Al₃Cr₂SiB₂₈ [P4/nmm] / ML-r²SCAN / heat of formation: 0.0 eV/atom
Gd₃CuO₆ [Cmmm] / ML-r²SCAN / electronic dielectric constant: 5.6
Ba₂TaO₃N(001) surface [Cmcm], from the bulk band edges / ML-HSE06 / ionization potential: 3.9 eV
melt-quenched amorphous Se₄₈Ge₃₃S₁₀Te₉ / ML-r²SCAN with HSE06's shift (remark: a learned potential made the glass; this method failed a lab check) / estimated optical gap E_opt from Tauc extrapolation: 1.3 eV
interface of Hg₀.₂₅Mg₀.₇₅S₀.₅₆₂₅Te₀.₄₃₇₅ with Hg₀.₃₁₂₅Cd₀.₆₈₇₅S₀.₃₇₅Se₀.₆₂₅, coherently strained to (001)-oriented InP / ML-HSE06+SOC (remark: this method failed a lab check) / VBM of Hg₀.₂₅Mg₀.₇₅S₀.₅₆₂₅Te₀.₄₃₇₅ relative to Hg₀.₃₁₂₅Cd₀.₆₈₇₅S₀.₃₇₅Se₀.₆₂₅: 0.2 eV
Al₂HfS₅ [P6₃mc] / ML-r²SCAN+rVV10 / shear modulus of elasticity: 24 GPa
Ga₂GePdRh₂Se [Pmmm] / ML-r²SCAN / plasma frequency: 4.3 eV
LiCuAl2S4 [Pc] / ML-r²SCAN / optical dielectric constant calculated with r2SCAN: 4.9
tetragonal CuAl₂(101)/hexagonal LaSeF(101̄4), coincidence cell 2 / ML-r²SCAN+rVV10 with HSE06 band edges (remark: this method failed a lab check) / n-type barrier height: 0.1 eV
BiMo on amorphous ZrO2 / ML-r²SCAN (remark: a learned potential made the glass; this method failed a lab check) / Φm,eff: 4.3 eV
cubic Xe(100)/tetragonal PrSF(001) / ML-r²SCAN+rVV10 with HSE06 band edges (remark: 4f levels left out) / VBM of Xe relative to PrSF: -1.4 eV
LaHfN₂ [Pmmn] / ML-r²SCAN / room-temperature resistivity: 30 μΩ·cm